the In0.3125Al0.6875As0.125Sb0.875/AlAs1−xSbx (x = 0.4375) interface (substrate: In0.75Al0.25As(001)) was studied in ML-HSE06 with spin–orbit coupling (remark: this method failed a lab check), where its hole barrier from the first layer into the second layer equals 0.56 eV. the AlxGa1−xAs (x = 0.4375)/Ge interface (substrate: Si0.25Ge0.75(110)) was studied in ML-HSE06 with spin–orbit coupling (remark: this method failed a lab check), where its hole barrier from the first layer into the second layer equals -0.89 eV. the In0.75Al0.25As0.875Sb0.125/AlP interface (substrate: GaSb(001)) was studied in ML-HSE06 with spin–orbit coupling (remark: this method failed a lab check), where its hole barrier from the first layer into the second layer equals 0.40 eV. GaP/Al0.3125Ga0.6875P on ZnSe(110) was studied in ML-HSE06 with spin–orbit coupling (remark: this method failed a lab check), where its hole barrier from the first layer into the second layer equals 0.18 eV. the In0.6875Ga0.3125As0.8125P0.1875/In0.4375Al0.5625As0.5P0.5 interface (substrate: InP(110)) was studied in ML-HSE06 with spin–orbit coupling (remark: this method failed a lab check), where its hole barrier from the first layer into the second layer equals 0.37 eV. Within ML-HSE06 with spin–orbit coupling, MgS/Al0.8125Ga0.1875As0.8125P0.1875 on InP(001) (remark: this method failed a lab check) is found to have a hole barrier from the first layer into the second layer of -2.05 eV. the In0.25Al0.125Ga0.625As/In0.4375Ga0.5625As0.0625P0.9375 interface (substrate: GaAs(001)) was studied in ML-HSE06 with spin–orbit coupling (remark: this method failed a lab check), where its hole barrier from the first layer into the second layer equals 0.46 eV. Within ML-HSE06 with spin–orbit coupling, In0.125Al0.1875Ga0.6875N/Al0.125Ga0.875N on GaN(0001) (remark: this method failed a lab check) is found to have a hole barrier from the first layer into the second layer of 0.13 eV. Within ML-HSE06 with spin–orbit coupling, the InxGa1−xAs (x = 0.5625)/InxAl1−xAs (x = 0.8125) interface (substrate: InP(001)) (remark: this method failed a lab check) is found to have a hole barrier from the first layer into the second layer of 0.02 eV. Within ML-HSE06 with spin–orbit coupling, Hg0.25Cd0.75Te/Cd0.9375Mg0.0625Te on CdTe(110) (remark: this method failed a lab check) is found to have a hole barrier from the first layer into the second layer of 0.18 eV. In0.4375Ga0.5625As0.9375Sb0.0625/Cd0.875Mg0.125S0.8125Se0.1875 on GaAs(001) was studied in ML-HSE06 with spin–orbit coupling (remark: this method failed a lab check), where its hole barrier from the first layer into the second layer equals 1.54 eV. the CdxMg1−xTe (x = 0.5)/MgSe1−xTex (x = 0.6875) interface (substrate: CdTe(001)) was studied in ML-HSE06 with spin–orbit coupling (remark: this method failed a lab check), where its hole barrier from the first layer into the second layer equals 0.34 eV. the Al0.9375Ga0.0625As0.375Sb0.625/In0.6875Ga0.3125As0.5625Sb0.4375 interface (substrate: In0.8125Ga0.1875As(110)) was studied in ML-HSE06 with spin–orbit coupling (remark: this method failed a lab check), where its hole barrier from the first layer into the second layer equals -0.43 eV. Within ML-HSE06 with spin–orbit coupling, In0.25Al0.3125Ga0.4375N/Al0.6875Ga0.3125N on AlN(0001) (remark: this method failed a lab check) is found to have a hole barrier from the first layer into the second layer of 0.71 eV. Within ML-HSE06 with spin–orbit coupling, the ZnO/Mg0.1875Cd0.0625Zn0.75O interface (substrate: Cd0.125Zn0.875O(0001)) (remark: this method failed a lab check) is found to have a hole barrier from the first layer into the second layer of 0.13 eV. Within ML-HSE06 with spin–orbit coupling, the Si0.375Ge0.53125Sn0.09375/Si1−xGex (x = 0.1875) interface (substrate: Si(001)) (remark: this method failed a lab check) is found to have a hole barrier from the first layer into the second layer of 0.70 eV. Within ML-HSE06 with spin–orbit coupling, the In0.75Ga0.25As0.1875P0.8125/AlAs interface (substrate: GaAs(001)) (remark: this method failed a lab check) is found to have a hole barrier from the first layer into the second layer of 0.31 eV. Within ML-HSE06 with spin–orbit coupling, the In0.4375Al0.5625As0.25P0.75/HgxZn1−xSe (x = 0.125) interface (substrate: GaAs(001)) (remark: this method failed a lab check) is found to have a hole barrier from the first layer into the second layer of 0.13 eV. Within ML-HSE06 with spin–orbit coupling, the GaAs1−xPx (x = 0.375)/In0.125Al0.875As0.125P0.875 interface (substrate: InP(001)) (remark: this method failed a lab check) is found to have a hole barrier from the first layer into the second layer of 0.64 eV. Within ML-HSE06 with spin–orbit coupling, the In0.0625Al0.6875Ga0.25N/AlxGa1−xN (x = 0.875) interface (substrate: GaN(10−10)) (remark: this method failed a lab check) is found to have a hole barrier from the first layer into the second layer of 0.15 eV. the InAs/In0.125Al0.875As0.125Sb0.875 interface (substrate: GaAs0.5Sb0.5(001)) was studied in ML-HSE06 with spin–orbit coupling (remark: this method failed a lab check), where its hole barrier from the first layer into the second layer equals -0.33 eV. the GaSb/Hg0.375Cd0.625S0.625Te0.375 interface (substrate: InAs(001)) was studied in ML-HSE06 with spin–orbit coupling (remark: this method failed a lab check), where its hole barrier from the first layer into the second layer equals 0.87 eV. the In0.25Al0.6875Ga0.0625P/AlAs1−xPx (x = 0.75) interface (substrate: GaAs0.375P0.625(001)) was studied in ML-HSE06 with spin–orbit coupling (remark: this method failed a lab check), where its hole barrier from the first layer into the second layer equals 0.06 eV. the In0.5625Al0.125Ga0.3125As/GaAs1−xSbx (x = 0.125) interface (substrate: In0.25Al0.75As(001)) was studied in ML-HSE06 with spin–orbit coupling (remark: this method failed a lab check), where its hole barrier from the first layer into the second layer equals -0.15 eV. the AlAs1−xSbx (x = 0.1875)/InxGa1−xAs (x = 0.125) interface (substrate: In0.75Ga0.25P(001)) was studied in ML-HSE06 with spin–orbit coupling (remark: this method failed a lab check), where its hole barrier from the first layer into the second layer equals -0.32 eV. Within ML-HSE06 with spin–orbit coupling, the Si1−xGex (x = 0.9375)/Si1−xGex (x = 0.75) interface (substrate: Si0.75Ge0.25(110)) (remark: this method failed a lab check) is found to have a hole barrier from the first layer into the second layer of 0.21 eV. Within ML-HSE06 with spin–orbit coupling, the InxAl1−xAs (x = 0.25)/AlxGa1−xAs (x = 0.6875) interface (substrate: InP(001)) (remark: this method failed a lab check) is found to have a hole barrier from the first layer into the second layer of -0.13 eV. Si0.375Ge0.625/Si0.15625Ge0.84375 on Si0.25Ge0.75(001) was studied in ML-HSE06 with spin–orbit coupling (remark: this method failed a lab check), where its hole barrier from the first layer into the second layer equals -0.18 eV. the In0.9375Al0.0625As0.9375Sb0.0625/Zn0.75Mg0.25Se0.3125Te0.6875 interface (substrate: InP(001)) was studied in ML-HSE06 with spin–orbit coupling (remark: this method failed a lab check), where its hole barrier from the first layer into the second layer equals 0.47 eV. Within ML-HSE06 with spin–orbit coupling, the ZnO/AlxGa1−xN (x = 0.25) interface (substrate: GaN(0001)) (remark: this method failed a lab check) is found to have a hole barrier from the first layer into the second layer of 0.27 eV. Within ML-HSE06 with spin–orbit coupling, the Si1−xGex (x = 0.28125)/GaAs1−xSbx (x = 0.625) interface (substrate: Si(001)) (remark: this method failed a lab check) is found to have a hole barrier from the first layer into the second layer of -0.92 eV. CdS0.25Te0.75/MgSe0.25Te0.75 on Hg0.625Zn0.375Te(001) was studied in ML-HSE06 with spin–orbit coupling (remark: this method failed a lab check), where its hole barrier from the first layer into the second layer equals 0.58 eV.